Estimates, from a fitted model

# ML-estimated formation energy [eV/atom]; ML-estimated rigidity modulus [GPa]; ML-estimated average atomic volume [Å³/atom]; ML-estimated bulk modulus [GPa]; ML-estimated thermal conductivity [W/(cm K)]
NbTe3 = -0.43 24.0 26.6 45.5 0.088
Tb3Tl2Pb2I15 = -1.13 6.9 42.4 14.0 0.00352
YBrO (P4/nmm) = -3.31 27.6 20.1 44.3 0.0387
Sn2Ni = -0.24 36.6 19.43 96 0.52
Tb4I3S3Br3 = -2.09 11.9 32.1 24.1 0.0098
Al2Sn2O7 (Fd-3m) = -2.58 118 10.14 240 0.0497
Y2MoO5 = -3.25 72 13.10 157 0.0413
RbNa2P = -0.42 11.1 27.0 23.0 0.0123
Lu5Pd4 = -0.87 28.7 21.2 97 0.232
Al3Se8 = -0.71 14.5 25.4 20.9 0.0123
Ni2As = -0.29 38.3 12.21 165 0.137
Te3Ge = -0.09 13.2 30.7 24.5 0.0112
BiSeCl = -0.67 12.7 27.4 30.0 0.0098
Rb2NaNdCl6 = -2.43 10.2 30.8 19.6 0.0081
NbPb2 = 0.02 27.9 23.8 75 0.0488
GdSn = -0.84 35.9 27.8 61 0.142